According to ML-r2SCAN+rVV10, amorphous Ge–P–Te–Se (20 at.% Ge, 29 at.% P, 11 at.% Te and 40 at.% Se) (remark: a learned potential made the glass) has an E_form of -0.03 eV atom⁻¹.
According to ML-r2SCAN+rVV10, amorphous K41Si37Ta22 oxynitride with 32% N (remark: a learned potential made the glass) has an E_form of -2.20 eV atom⁻¹.
According to ML-r2SCAN+rVV10, amorphous InWMgOx (In:W:Mg = 67:18:15) (remark: a learned potential made the glass) has an E_form of -2.04 eV atom⁻¹.
According to ML-r2SCAN+rVV10, amorphous Ni3Te89Se8 (remark: a learned potential made the glass) has an E_form of 0.11 eV atom⁻¹.
At the ML-r2SCAN+rVV10 level, amorphous SiBN (atomic ratio Si:B:N = 8:78:14, mass density 2.115 g cm⁻³) (remark: a learned potential made the glass) shows an E_form of 0.02 eV atom⁻¹.
At the ML-r2SCAN+rVV10 level, amorphous La72Si21Hf4Al3 oxide (remark: a learned potential made the glass) shows an E_form of -3.60 eV atom⁻¹.
At the ML-r2SCAN level, amorphous Hf–Co–Si–B (14 at.% Hf, 13 at.% Co, 58 at.% Si and 15 at.% B) (remark: a learned potential made the glass) shows an E_form of -0.05 eV atom⁻¹.
According to ML-r2SCAN+rVV10, amorphous Ga–C–N (32 at.% Ga, 61 at.% C and 7 at.% N, mass density 2.944 g cm⁻³) (remark: a learned potential made the glass) has an E_form of 0.33 eV atom⁻¹.
According to ML-r2SCAN, amorphous Y–La–Ni–Zr (38 at.% Y, 24 at.% La, 22 at.% Ni and 16 at.% Zr) (remark: a learned potential made the glass) has an E_form of -0.04 eV atom⁻¹.
At the ML-r2SCAN+rVV10 level, amorphous Hf74Zr16Ti10 oxide (remark: a learned potential made the glass) shows an E_form of -3.68 eV atom⁻¹.
At the ML-r2SCAN level, amorphous Al–Ti–N (63 at.% Al, 21 at.% Ti and 16 at.% N) (remark: a learned potential made the glass) shows an E_form of -0.49 eV atom⁻¹.
According to ML-r2SCAN+rVV10, amorphous Ga–Sb–Te (21 at.% Ga, 25 at.% Sb and 54 at.% Te) (remark: a learned potential made the glass) has an E_form of -0.14 eV atom⁻¹.
At the ML-r2SCAN+rVV10 level, amorphous Hf55Si23Y12Zr10 oxide (remark: a learned potential made the glass) shows an E_form of -3.56 eV atom⁻¹.
According to ML-r2SCAN, amorphous Hf–Ni–Na (41 at.% Hf, 30 at.% Ni and 29 at.% Na) (remark: a learned potential made the glass) has an E_form of -0.01 eV atom⁻¹.
At the ML-r2SCAN+rVV10 level, amorphous SrTiOx (Sr:Ti = 65:35) (remark: a learned potential made the glass) shows an E_form of -3.29 eV atom⁻¹.
According to ML-r2SCAN+rVV10, amorphous AlYTiOx (Al:Y:Ti = 65:28:7) (remark: a learned potential made the glass) has an E_form of -3.43 eV atom⁻¹.
At the ML-r2SCAN+rVV10 level, amorphous HfSiZrBiOx (Hf:Si:Zr:Bi = 45:37:12:6) (remark: a learned potential made the glass) shows an E_form of -3.29 eV atom⁻¹.
At the ML-r2SCAN+rVV10 level, amorphous Sn65Mo15In10Zn10 oxide (remark: a learned potential made the glass) shows an E_form of -1.84 eV atom⁻¹.
According to ML-r2SCAN+rVV10, amorphous BaTiZrOx (Ba:Ti:Zr = 67:29:4) (remark: a learned potential made the glass) has an E_form of -3.25 eV atom⁻¹.
At the ML-r2SCAN+rVV10 level, amorphous LaZnNbOx (La:Zn:Nb = 42:39:19) (remark: a learned potential made the glass) shows an E_form of -2.88 eV atom⁻¹.
At the ML-r2SCAN level, amorphous Co67P13Al9W11 (remark: a learned potential made the glass) shows an E_form of -0.05 eV atom⁻¹.
At the ML-r2SCAN+rVV10 level, amorphous W55Si35Ba10 oxide (remark: a learned potential made the glass) shows an E_form of -2.55 eV atom⁻¹.
According to ML-r2SCAN+rVV10, amorphous WMgOx (W:Mg = 58:42) (remark: a learned potential made the glass) has an E_form of -2.50 eV atom⁻¹.
At the ML-r2SCAN+rVV10 level, amorphous Ag66Hf19Ge15 oxide (remark: a learned potential made the glass) shows an E_form of -1.67 eV atom⁻¹.